Estimates, from a fitted model

# ML-estimated compression modulus [GPa]; ML-estimated thermal conductivity k [W/(m K)]
ZnN2 = 80, 7.4
B2NiH8 = 19, 4.43
Ru0.92Ni0.08S1.97 = 180, 13.3
V2As2O9 = 54, 5.5
AlTlTe2 = 23, 0.61
Rb3CoC6N6 = 24, 1.63
CoZn = 150, 43.7
Cr2CO4 = 120, 5.3
Mo9S11 = 63, 3.60
KCaSr2F7 = 57, 1.95
La0.2Gd0.8 = 34, 6.9
KCo2F5 = 64, 2.29
Eu7Ge2Te3S8 = 45, 1.07
Te4I3 = 15, 0.65
Sn0.15Ti0.85BrO = 29, 1.91
Cs3GaH6 = 11, 1.16